Estimates, from a fitted model

# ML-estimated band gap [eV]; ML-estimated elastic modulus [GPa]
Sm3InCoS7 = 1.4, 76
Cr2SiSe4 = 1.2, 63
YbFe2BiO6 = 2.0, 170
Pb1.2Fe0.8AuI7 = 1.7, 18
CaZn0.4Co0.6SO = 2.0, 100
Sn0.09Ca0.91S = 3.6, 100
GdRuClO3 (Pnma, orthorhombic) = 1.2, 90
potassium tetrasulfide (KS2) = 2.4, 20
VBr = 1.9, 40
Ge0.12Sn0.88Bi2Te4 = 0.19, 47
KInSi2S6 = 3.1, 36
K2Sm6TeS12 = 2.1, 64
Ce0.5Dy0.5CoO3 = 1.3, 190
Li2Y2SiS6 = 3.4, 72
Na2O4Pd3 = 1.1, 100
LiBr0.7Cl0.3 = 7.6, 43
K3Nb3Cr2S12 = 1.0, 45
Mg0.85Ni0.15O = 4.7, 300
GaTe0.2Se0.8 = 1.9, 46
SmLaPb2O6 = 2.0, 130
CsSnAsS5 = 2.3, 27
CsTiPO5 = 3.3, 130
Mg2Na7O6 = 3.8, 78
NaYbLuNbS6 = 1.4, 71